Compound  Space group  Method  Specific heat at constant volume at 298 K [kJ/(kg K)]
Mn$_{3}$PtO$_{8}$  R$\bar{3}$m, #166  ML-r2SCAN+U+rVV10  0.42